Every entry in this file is a machine-learned estimate of what the listed functional would return, not a calculated or measured result. Some random noise has been added.

In estimated HSE06, the pair stabilization energy (energy saved by combining two neutral defects into a neutral complex) associated with the 1NN complex of Re on the Ge sublattice with the Fe_Ge substitutional defect in SiGe, ordered as zinc blende (the real alloy is random) is 0.8 eV.
The neutral-state binding energy obtained with estimated HSE06 for Ga at a site normally held by Ge as a nearest neighbour of a substitutional Ba atom in germanium is 0.53 eV.
The value we adopt for the estimated HSE06 incremental binding energy (separate cluster and interstitial minus the combined complex, all neutral) of interstitial Co bound to the dopant-decorated vacancy N3V in germanium is 1.7 eV.
When the defect in Ge (Fd-3m) made by adding an interstitial Li atom to a cluster of three Sb substituted next to a vacancy (remark: all defects neutral) is treated with estimated HSE06, the binding energy of the added interstitial is 1.3 eV.
For a system consisting of an interstitial Li atom held at a cluster of three Sn substituted next to a vacancy in germanium, the estimated HSE06 attachment energy (one extra neutral interstitial joining a neutral cluster, positive if bound) is about 1.3 eV.
For the Sc interstitial attached to the B2V cluster in silicon, the estimated HSE06 interstitial trapping energy (energy before capture minus energy after, neutral charge states throughout) is 4.7 eV.
If estimated HSE06 is used for the defect in Ge made by adding a single Ru interstitial to a vacancy whose nearest neighbours include two Mg, the resulting capture energy (drop in energy on adding one neutral interstitial to the neutral cluster) is 2.0 eV.
As for the nearest-neighbour pair of interstitial Co and substitutional O on the Ge site in SiGe, ordered as zinc blende (the real alloy is random), the pairing energy (isolated neutral defects minus neutral pair, positive if bound) with estimated HSE06 comes out at about 2.27 eV.
The short answer is that the estimated HSE06 neutral complex binding energy for germanium containing a single As atom replacing Ge and Cu on the Ge sublattice as nearest neighbours is 1.6 eV.
Applied to vanadium at a site normally held by Si and Br occupying one Ge site on neighbouring sites in SiGe, estimated HSE06 gives the pair stabilization energy (energy saved by combining two neutral defects into a neutral complex) as 1.5 eV.
When a pair of adjacent defects in SiGe, ordered as zinc blende (the real alloy is random) comprising Sr at a site normally held by Si and Ta at a site normally held by Ge (remark: all defects neutral) is treated with estimated HSE06, the pairwise binding energy is 2.9 eV.
Note that the estimated HSE06 binding energy (cost of moving the two defects far apart, all species neutral) for the C interstitial immediately neighbouring substitutional Sn on the Si site in silicon is 0.42 eV.
The table lists the estimated HSE06 total binding energy (neutral cluster relative to all its separate neutral parts, positive if bound) for a complex of one vacancy and one Si and two Te on adjoining lattice sites in germanium as 4.2 eV.
Based on estimated HSE06, the neutral-state binding energy for the nearest-neighbour pair of interstitial vanadium and substitutional Co on the Ge site in germanium is estimated at 2.2 eV.
With the estimated HSE06 functional, the vacancy-dopant cluster binding energy (amount by which the neutral cluster lies below all its isolated neutral parts) for the dopant-decorated vacancy STe3V in Ge works out to 8.9 eV.
With the estimated HSE06 functional, the neutral-state binding energy for silicon containing Cd on the Si sublattice and the Pd_i defect as nearest neighbours works out to 1.4 eV.
The estimated HSE06 result for the pair binding energy (neutral charge states, negative if unbound) of SiGe (F-43m) with the vanadium-on-Ge substitution sitting right next to one Al atom in an interstitial position is 1.99 eV.
Modelling vanadium occupying one Ge site immediately neighbouring a single Fe interstitial in Ge (Fd-3m) with estimated HSE06, one finds that the pair binding strength (energy by which the neutral pair lies below its separate neutral constituents) is 1.61 eV.
